# Approximate values from a learned model for real and hypothetical materials (not calculations)

Calculations on C7H17NaO10 [P2_1, no. 4] with ML-G0W0 with spin-orbit coupling yield an estimated band gap of 8.61 eV.

With ML-r2SCAN+rVV10, we obtain for a-La2O3–Y2O3 (88 mol% La2O3, 12 mol% Y2O3) (remark: a learned potential made the glass) a formation energy of -3.67 eV/atom.